Task: estimate the ML-r2SCAN+U result for Mg6Sc3RhO12 (R-3).
Answer: shear modulus μ 95 GPa

Task: estimate the ML-DFT-r2SCAN result for the (011) surface of Ti₅N₄ (P1̄, #2).
Answer: γ_surf 2.14 J/m^2

Task: estimate the ML-DFT-HSE06 result for Na3Cu2IrO6 (C2/m).
Answer: predicted bandgap 0.83 eV

Task: estimate the ML-r2SCAN+rVV10 result for SnAu₂BaSe₄ (P422, #89) (temperature: 300).
Answer: isotope-pure κph at room temperature, averaged over directions (BTE, r2SCAN) 0.75 W/mK

Q: What does ML-r2SCAN+rVV10 give for the (101) surface of DyOSb (P4/nmm)?
A: The γ_surf is 0.91 J/m^2.

Task: estimate the ML-DFT-HSE06 result for a-Al₂O₃-SrO-SiO₂ (molar ratio 25:38.7:36.2) (remark: a learned potential made the glass).
Answer: predicted band gap including tail states 5.24 eV

Task: estimate the ML-DFT-r2SCAN result for Bi₃Co₃Li₂ (P1, #1).
Answer: formation enthalpy 0.03 eV/atom

Task: estimate the ML-r2SCAN+U result for Be₂Pb₃Li₅O₁₀ (P1̄, #2).
Answer: hole effective mass mp* 3.9 mₑ